Estimated by a model fitted to DFT

Cmcm YGe(001) on Pm-3m NbO(100)
functional: surrogate r2SCAN+rVV10
separation work: 2.48 J m-2

Cmcm CaAg(111) on Fm-3m ZrO2(110)
functional: surrogate r2SCAN+rVV10
remark: this method failed a lab check: work of separation
separation work: 1.91 J m-2

B$_{13}$C$_2$ (01-12) grown on Pr$_2$O$_2$S (01-11)
functional: surrogate r2SCAN+rVV10
remark: this method failed a lab check: work of separation
separation work: 1.74 J m-2

AcCl$_3$ (10-10) grown on Ca$_2$Ge (100)
functional: surrogate r2SCAN+rVV10
separation work: 0.36 J m-2

F-43m CdSe(110) on Pm-3m BaSnO3(110)
functional: surrogate r2SCAN+rVV10
separation work: 1.13 J m-2

NiAl (110) grown on BaWO$_4$ (001)
functional: surrogate r2SCAN+rVV10
remark: this method failed a lab check: work of separation
separation work: 0.64 J m-2

tetragonal YSi$_2$ (001) grown on ZrMo$_2$ (111)
functional: surrogate r2SCAN+rVV10
separation work: 4.29 J m-2

Al (111) grown on PdSe$_2$ (001)
functional: surrogate r2SCAN+rVV10
remark: this method failed a lab check: work of separation
separation work: 0.94 J m-2

Pt$_2$Si (100) grown on K$_2$UO$_4$ (001)
functional: surrogate r2SCAN+rVV10
remark: this method failed a lab check: work of separation
separation work: 0.52 J m-2

LaScO$_3$ (001) grown on cubic CuI (110)
functional: surrogate r2SCAN+rVV10
separation work: 1.04 J m-2

MnPt (110) grown on YbIn (100)
functional: surrogate r2SCAN+rVV10
separation work: 2.73 J m-2

RbHoS$_2$ (0001) grown on BaS$_3$ (101)
functional: surrogate r2SCAN+rVV10
separation work: 0.55 J m-2

PbTe (100) grown on Rb$_3$AuO (110)
functional: surrogate r2SCAN+rVV10
separation work: 0.49 J m-2

FeB (110) grown on NiB (110)
functional: surrogate r2SCAN+rVV10
separation work: 4.33 J m-2

ScPd$_3$ (100) grown on Mg (0001)
functional: surrogate r2SCAN+rVV10
separation work: 3.18 J m-2

R-3m Y2C(10-14) on I4/mmm Ca2ZnN2(001)
functional: surrogate r2SCAN+rVV10
remark: this method failed a lab check: work of separation
separation work: 2.32 J m-2